# Properties predicted by machine learning for possibly hypothetical materials (not first-principles results)

With ML-r2SCAN+rVV10, we obtain for KRbBa₂Mn₆As₆ [Cmc2₁] an estimated band gap of 0.77 eV.

Calculations on Y₈CP₃Se₃ [R3̄m] with ML-DFT (PBEsol) yield an estimated band gap of 0.00 eV.

With ML-r2SCAN meta-GGA, we obtain for LaRh₄O₈ [R3̄m] an estimated band gap of 0.00 eV.

Calculations on Ti₃MoMn₂ [P4/mmm] with ML-r2SCAN meta-GGA yield an estimated band gap of 0.00 eV.

Calculations on Cr2(OH)3Cl3 [Fdd2] with ML-r2SCAN+U yield an estimated band gap of 2.53 eV.

With ML-TASK, we obtain for CdZn7Se8 [F-43m] an estimated band gap of 2.63 eV.

With ML-r2SCAN meta-GGA, we obtain for Be₁₂GaNi₃Ru₂Au₂ [Cmmm] an estimated band gap of 0.00 eV.

With ML-r2SCAN meta-GGA, we obtain for Y3Sn4IrRh [P4] an estimated band gap of 0.00 eV.